Machine-learning estimates, not calculations

- theta-Al2O3 (C2/m), Y at a site normally held by Al paired with the H_i defect at nearest-neighbour distance: ML-estimated HSE06 E_B (neutral) 0.15 eV
- diamond-cubic Ge (Fd-3m), vacancy of Ge next to interstitial Ni: ML-predicted HSE06 (remark: shallow levels aren't counted) E(0/-1) − E_VBM 0.14 eV
- MoS2 (P63/mmc), O migration by the interstitial mechanism, bulk 2H, charge -2: ML-estimated HSE06 migration barrier 1.63 eV
- HfO2, N_O + V_O complex [+1], polar orthorhombic: estimated HSE06 hopping barrier for long-range diffusion 1.35 eV
- ceria (CeO2), vacancy left by a missing Ce atom in the first coordination shell of the Mn_i defect: ML-predicted HSE06 energy lowering upon pairing, v_Ce(-4) + Mn_i(+2) → v_Ce–Mn_i(-2) 3.36 eV
- zinc-blende GaAs, interstitial Mn next to interstitial Ni: surrogate HSE06 neutral complex dissociation energy 0.33 eV
- wurtzite GaN, nearest-neighbor pair of an yttrium atom occupying a gallium site and carbon replacing a gallium atom: ML-predicted HSE06 (remark: shallow levels aren't counted) +2/+1 transition level relative to the CBM (downward) 2.85 eV
- wurtzite AlN, B_Al-Sr_Al complex: surrogate HSE06 (remark: shallow levels aren't counted) transition level for +1/0 relative to the VBM 0.81 eV
- HfSiO4 (I41/amd), Ta on Si's site next to interstitial Fe: ML-predicted HSE06 binding energy (attraction positive) for Ta_Si(+1) + Fe_i(+1) → Ta_Si–Fe_i(+2) -0.1 eV
- monoclinic ZrO2, Mg_Zr-Mn_i complex: ML-estimated HSE06 (remark: shallow levels aren't counted) distance of the -1/-2 level below the conduction band 1.1 eV
- diamond (C), extra, interstitial potassium atom beside beryllium substituting for carbon: ML-HSE06 binding energy (positive if they attract) (Fermi level at the valence band's top) 2.1 eV
- rutile SnO2, Mg_Sn-Ta_Sn pair: estimated HSE06 charge-conserving binding energy for Mg_Sn(-1) + Ta_Sn(+1) → Mg_Sn–Ta_Sn(0) 0.94 eV
- bixbyite In2O3 (Ia-3), substitutional Mg on the In sublattice paired with Sr at an In site: surrogate HSE06 stabilization energy of the pair in Mg_In(0) + Sr_In(-1) → Mg_In–Sr_In(-1) 0.4 eV
- zinc-blende SiGe, Be_i interstitial next to interstitial Be, an ordered alloy: ML-HSE06 binding energy in the neutral charge state 0.81 eV
- 2H-WSe2 (P63/mmc), Ta on W's site next to interstitial Se: surrogate HSE06 binding energy (positive if they attract) (between neutral defects) 0.42 eV
- InGaZnO4 (P2/m), nearest-neighbour configuration of Sr substituting for Zn and Si on the Ga sublattice, an ordered alloy: estimated HSE06 binding energy of the +1 complex 0.18 eV
- antiferrodistortive SrTiO3, Be substituting for Ti with Li substituting for Ti as its nearest neighbour: estimated HSE06 binding energy associated with Be_Ti(0) + Li_Ti(-1) → Be_Ti–Li_Ti(-1) 0.83 eV
- bixbyite Sc2O3, +1 state of interstitial B: ML-estimated r2SCAN kinetic barrier to long-range diffusion 1.84 eV
- bixbyite Y2O3, F_O-Lu_Y complex: ML-predicted HSE06 energy gain upon F_O(+1) + Lu_Y(0) → F_O–Lu_Y(+1) 0.05 eV
- beta-Si3N4, C_Si-C_Si pair: estimated HSE06 (remark: shallow levels aren't counted) +2/+1 ionization level above the VBM 0.05 eV
- h-BN (P63/mmc), Sr at a B site paired with interstitial H: ML-HSE06 fixed-charge binding energy for Sr_B(-1) + H_i(0) → Sr_B–H_i(-1) 2.84 eV
- La2O3 (P-3m1), interstitial Ni atom in charge state +1, hexagonal: surrogate r2SCAN hopping barrier for long-range diffusion 0.74 eV
- CaF2 (Fm-3m), mobile interstitial Hf, q = +2, fluorite-type: estimated HSE06 hopping barrier for long-range diffusion 2.14 eV
- CuAu-I ordered InGaAs2 (P-4m2), complex of hafnium in place of one indium atom and tin on the indium site, an ordered alloy: ML-estimated HSE06 charge-conserving binding energy for Hf_In(+1) + Sn_In(+1) → Hf_In–Sn_In(+2) -0.27 eV
- 4H-SiC, Na at a site normally held by C with N at an interstitial site as its nearest neighbour: ML-predicted HSE06 complex binding energy for total charge -1 1.85 eV
- hcp Ru, Ru-site Al with an adjacent Ru vacancy: surrogate r2SCAN kinetic barrier to long-range diffusion 2.09 eV
- β-Ga2O3, I occupying one O site with one C atom in place of a host O atom as its nearest neighbour: estimated HSE06 binding energy for C_O(+4) + I_O(+1) → C_O–I_O(+5) -1.09 eV
- wurtzite ZnO, Sc_Zn substitution paired with Si substituting for O: ML-predicted HSE06 (remark: shallow levels aren't counted) +5/+3 charge-state transition energy above the VBM 0.15 eV
- diamond cubic Si (Fd-3m), first-neighbour pair formed by Cl occupying one Si site and an interstitial Li atom: estimated HSE06 (remark: shallow levels aren't counted) +2/+1 level relative to the VBM 0.5 eV
- CdTe, interstitial Cr atom, q = +2, zinc-blende: estimated r2SCAN migration barrier 0.61 eV
- anatase titanium dioxide (I41/amd), interstitial titanium next to an interstitial vanadium atom: ML-estimated HSE06 (remark: shallow levels aren't counted) charge-state transition level (2+/3+) referenced to the VBM 3.28 eV
- alpha-quartz SiO2 (P3221), N on O's site next to a vacancy of Si: ML-predicted HSE06 defect-pair binding energy for N_O(0) + v_Si(0) → N_O–v_Si(0) 3.3 eV